Surrogate-model predictions

estimated HSE06 predicts that P on Si's site next to a vacancy of Si in 4H-SiC has a binding energy (Fermi level at the valence band's top) of 0.03 eV. estimated HSE06 gives a complex of B occupying one Hf site and a single Te atom replacing O at nearest-neighbour separation in monoclinic HfO2 (P21/c) a binding energy (positive if they attract) (B_Hf(-1) + Te_O(+4) → B_Hf–Te_O(+3)) of 4.74 eV.